According to ML-r2SCAN, amorphous 30La2O3·23.8Ta2O5·46.2SiO2 (remark: a learned potential made the glass) has a predicted bandgap with tail states of 4.15 eV.

At the ML-r2SCAN level, amorphous (Al2O3)0.639(SiO2)0.295(SrO)0.066 (remark: a learned potential made the glass) shows a predicted bandgap with tail states of 4.24 eV.

At the ML-HSE06 level, amorphous Si82Ta18 oxynitride with 29% N (remark: a learned potential made the glass) shows a predicted bandgap with tail states of 3.40 eV.

According to ML-r2SCAN, amorphous Si0.52Al0.36Sr0.12O1.551N0.099 (remark: a learned potential made the glass) has a predicted bandgap with tail states of 3.94 eV.

According to ML-r²SCAN+D3, amorphous As30Sb12Se58 (remark: a learned potential made the glass) has a predicted band gap Eg excluding band-tail states of 1.61 eV.

According to ML-r²SCAN+D3, amorphous Ca51Se49 (remark: a learned potential made the glass) has a predicted band gap Eg excluding band-tail states of 2.66 eV.

According to ML-HSE06, amorphous 37.9La2O3·34.5Sc2O3·27.6SiO2 (remark: a learned potential made the glass) has a predicted bandgap with tail states of 5.23 eV.

According to ML-r2SCAN, amorphous Al0.67Ga0.33O1.167N0.222 (remark: a learned potential made the glass) has a predicted bandgap with tail states of 2.99 eV.

At the ML-r2SCAN level, amorphous Ge0.77Mg0.23O0.885N0.59 (remark: a learned potential made the glass) shows a predicted bandgap with tail states of 2.63 eV.

At the ML-r2SCAN level, amorphous Si0.56Ti0.37Ta0.07O1.531N0.336 (remark: a learned potential made the glass) shows a predicted bandgap with tail states of 2.26 eV.

At the ML-HSE06 level, amorphous As54La42Ti4 oxynitride with 36% N (remark: a learned potential made the glass) shows a predicted bandgap with tail states of 3.47 eV.

According to ML-HSE06, amorphous 26.9Y2O3·46.2SiO2·18.5Sc2O3·8.5Al2O3 (remark: a learned potential made the glass) has a predicted bandgap with tail states of 5.54 eV.

At the ML-HSE06 level, amorphous 39.8Al2O3·43.8SiO2·16.4Y2O3 (remark: a learned potential made the glass) shows a predicted bandgap with tail states of 5.54 eV.

At the ML-r²SCAN+D3 level, amorphous As42Ge22Se31S5 (remark: a learned potential made the glass) shows a predicted band gap Eg excluding band-tail states of 1.43 eV.

According to ML-r²SCAN+D3, amorphous Sb60Se40 (at.%) (remark: a learned potential made the glass) has a predicted band gap Eg excluding band-tail states of 1.07 eV.

According to ML-r²SCAN+D3, amorphous Ge17Si18Te65 (remark: a learned potential made the glass) has a predicted band gap Eg excluding band-tail states of 1.10 eV.

According to ML-HSE06, amorphous Al49Si28Ti13Mg10 oxide (remark: a learned potential made the glass) has a predicted bandgap with tail states of 4.54 eV.

At the ML-r²SCAN+D3 level, amorphous Ga16Ge27Se57 (remark: a learned potential made the glass) shows a predicted band gap Eg excluding band-tail states of 1.76 eV.

At the ML-r²SCAN+D3 level, amorphous Ga19Ge14S67 (remark: a learned potential made the glass) shows a predicted band gap Eg excluding band-tail states of 2.14 eV.

According to ML-r²SCAN+D3, amorphous In36Ge33Te12Se19 (remark: a learned potential made the glass) has a predicted band gap Eg excluding band-tail states of 1.26 eV.

According to ML-r2SCAN, amorphous (SiO2)0.87(Al2O3)0.13 (remark: a learned potential made the glass) has a predicted bandgap with tail states of 4.94 eV.

According to ML-HSE06, amorphous 51.8SrO·17.6Al2O3·30.6SiO2 (remark: a learned potential made the glass) has a predicted bandgap with tail states of 5.08 eV.

According to ML-r2SCAN, amorphous 52.9SiO2·26.5Al2O3·11.8Ta2O5·8.8La2O3 (remark: a learned potential made the glass) has a predicted bandgap with tail states of 4.05 eV.

According to ML-r²SCAN+D3, amorphous As36Sb17Te19S28 (remark: a learned potential made the glass) has a predicted band gap Eg excluding band-tail states of 1.36 eV.